These calculated values have been blurred a little, so none is exact

crystal; symmetry; system; functional; complex binding energy (positive = bound) for neutral pair from neutral constituents [eV]
wurtzite GaN; P63mc; C on N's site next to Zn on Ga's site; approximate HSE06; 0.69